Estimated by a model fitted to DFT

[estimated HSE06] zinc-blende InP (F-43m), selenium on the phosphorus site next to titanium at an indium site (remark: shallow levels aren't counted): ε(+2/+1) referenced to the valence band edge = 0.47 eV
[ML-estimated HSE06] 4H-SiC, Mg-on-Si substitution in the first coordination shell of S at a site normally held by C (remark: shallow levels aren't counted): ε(+1/0) − E_V = 0.34 eV
[ML-HSE06] wurtzite GaN (P63mc), strontium in place of one gallium atom paired with a missing gallium atom (remark: shallow levels aren't counted): position of the -1/-2 level above the VBM = 2.25 eV
[estimated HSE06] α-Al2O3, interstitial O atom immediately neighbouring Ca at a site normally held by Al (remark: shallow levels aren't counted): location of ε(+2/+1) above the valence band edge = 0.36 eV
[ML-HSE06] diamond, Cr interstitial beside substitutional Cu on the C sublattice (remark: shallow levels aren't counted): transition level above valence band (0/-1) = 2.9 eV
[ML-estimated HSE06] monoclinic HfO2 (P21/c), Lu at a site normally held by Hf and C occupying one Hf site on neighbouring sites (remark: shallow levels aren't counted): thermodynamic -3/-5 level above the valence band = 5.27 eV
[ML-predicted HSE06] α-quartz GeO2, Si on Ge's site next to interstitial Cr (remark: shallow levels aren't counted): +2/+1 charge-state transition energy above the VBM = 3.02 eV
[ML-estimated HSE06] A-La2O3, Hf_La-S_O pair (remark: shallow levels aren't counted): transition level above valence band (+3/+1) = 1.98 eV
[ML-predicted HSE06] monoclinic ZrO2 (P21/c), W occupying one Zr site and Ge at a site normally held by Zr side by side (remark: shallow levels aren't counted): -2/-3 thermodynamic level (from VBM) = 5.12 eV
[estimated HSE06] silicon, interstitial F next to interstitial Fe (remark: shallow levels aren't counted): thermodynamic charge transition level (+1/0) from the valence band = 0.33 eV
[ML-HSE06] wurtzite AlN (P63mc), As occupying one Al site directly beside Ca substituting for Al (remark: shallow levels aren't counted): +1/-1 thermodynamic level (from VBM) = 3.64 eV
[estimated HSE06] hafnon (HfSiO4), F on the O sublattice with substitutional Na on the Hf site as its nearest neighbour (remark: shallow levels aren't counted): location of ε(0/-2) above the valence band edge = 1.35 eV
[ML-HSE06] cubic BN, complex of oxygen on the nitrogen site and yttrium substituting for boron (remark: shallow levels aren't counted): transition level above valence band (0/-1) = 4.85 eV
[ML-HSE06] quartz (SiO2) (P3221), Re at a site normally held by Si directly beside an interstitial Cu atom (remark: shallow levels aren't counted): +3/+2 ionization level above the VBM = 1.12 eV
[ML-estimated HSE06] MgO (Fm-3m), Zn on Mg's site next to interstitial Na (remark: shallow levels aren't counted): transition level above valence band (+1/0) = 5.74 eV
[ML-predicted HSE06] β-Si3N4 (P63/m), O_N substitution next to a Na_i interstitial (remark: shallow levels aren't counted): transition level above valence band (+2/0) = 2.8 eV
[ML-predicted HSE06] zinc-blende SiGe (F-43m), nearest-neighbor pair of interstitial chromium and gallium substituting for germanium, an ordered alloy (remark: shallow levels aren't counted): +1/0 ionization level above the VBM = 0.48 eV
[ML-estimated HSE06] Hf0.5Zr0.5O2 in hafnia's polar orthorhombic form, with Hf and Zr in alternate (001) planes, complex of Be at an interstitial site and the F-on-O substitution at nearest-neighbour separation (remark: shallow levels aren't counted): location of ε(+3/+1) above the valence band edge = 4.17 eV
[ML-predicted HSE06] germanium, complex of Au in place of one Ge atom and an extra, interstitial H atom (remark: shallow levels aren't counted): thermodynamic -1/-2 level above the valence band = 0.53 eV
[ML-predicted HSE06] Si2N2O (Cmc21), Sc on Si's site next to a vacancy of O (remark: shallow levels aren't counted): -1/-2 thermodynamic level (from VBM) = 6.42 eV